Estimated by a model fitted to DFT

Fm-3m Co2FeAl(111) on Fd-3m Ge(100) was studied in ML-estimated r2SCAN+rVV10 (remark: this method failed a lab check: work of separation), where its work of interfacial separation equals 3.52 J m-2.

Within ML-estimated r2SCAN+rVV10, Pbcn FeAl3Si2(110) on Fm-3m Mg2Sn(111) (remark: this method failed a lab check: work of separation) is found to have a work of interfacial separation of 1.34 J m-2.

R32 Ni3Se2(11-20) deposited on Pn-3m Cu2O(110) was studied in ML-estimated r2SCAN+rVV10 (remark: this method failed a lab check: work of separation), where its work of interfacial separation equals 2.33 J m-2.

Fm-3m Ag(111) deposited on R-3m Ti5Al2C3(0001) was studied in ML-estimated r2SCAN+rVV10, where its work of interfacial separation equals 3.24 J m-2.